Wherever a method is named below, the value is a machine-learned estimate of what it would give, not a calculation or measurement. Some random noise has been added.

For a system consisting of the Ir2Si/Ge(110) heterointerface hosting one Sc atom in an interstitial position (remark: an idealized interface), the ML-estimated r2SCAN interfacial dopant segregation energy is -3.2 eV.
As for silicon containing interstitial C attached to the N2V cluster, the attachment energy (one extra neutral interstitial joining a neutral cluster, positive if bound) with ML-estimated HSE06 comes out at 2.2 eV.
ML-estimated HSE06 | silicon with the Cu_Si substitutional defect sitting right next to Y occupying one Si site | pair binding energy (neutral charge states, negative if unbound) | 2.31 eV
Density functional theory with ML-estimated r2SCAN+rVV10 puts the relaxed separation energy per unit area for Pd(111)/tetragonal zirconia-type ZrO2(101) with 1.1e15 B atoms per square centimetre between film and substrate (remark: this method failed a lab check: a work of adhesion's change between two substrates) at 2.01 J/m².
Note that the ML-estimated HSE06 neutral-pair binding energy for 4H-SiC with the Hf-on-Si substitution sitting right next to one Sc atom in an interstitial position is 0.07 eV.
For Nb-ended aluminium diboride-type NbB2(0001) coated with Al(111), with C at a coverage of 0.11 ML at the boundary (remark: this method has passed no lab check, and failed one on pairs that react), the relaxed work of separation (impurity left on the energetically preferred surface) at the ML-estimated r2SCAN+rVV10 level of theory is 4.18 J/m2.
The ML-estimated HSE06 data give the binding energy for the nearest-neighbour pair of Ge occupying one Si site and the S-on-N substitution in Si3N4 (P63/m) (remark: all defects neutral) as 1.3 eV.
Estimated relaxed separation energy per unit area for the Sn(100)/TaSi2(10-11) (C40 structure) interface with 9.0 atoms of F per square nanometre (remark: this method has passed no lab check, and failed one on pairs that react) (ML-estimated r2SCAN+rVV10): 0.9 J/m2.
What does ML-estimated HSE06 give for the defect-pair binding energy (all species neutral, positive for attraction) of Cl substituting for Si and the Na-on-Si substitution on neighbouring sites in Si? 3.58 eV.
The ML-estimated HSE06 prediction for the pair binding energy (energy of the isolated neutral defects minus that of the neutral pair) of a defect pair in tetragonal SrTiO3 with the Mn_i defect next to a single Cr interstitial is 2.1 eV.
Turning to the 1NN complex of Ag on the Si sublattice with an extra Zn atom between lattice sites in silicon, the ML-estimated HSE06 neutral binding energy (referenced to the two isolated neutral defects, positive if pairing is favoured) amounts to about 1.98 eV.
Q: What is the ML-estimated r2SCAN relaxed film-substrate work of separation for an interface holding B impurities at 6.6e14 cm⁻² between V(110) and HfC(110) (rock salt structure) (remark: not checked against measurements)? A: 5.1 J/m².
The ML-estimated r2SCAN data give the interfacial segregation energy for a substitutional Sb atom at an interface site in the Zr5Ge3/Ge(111) stack (remark: an idealized interface) as about -0.93 eV.
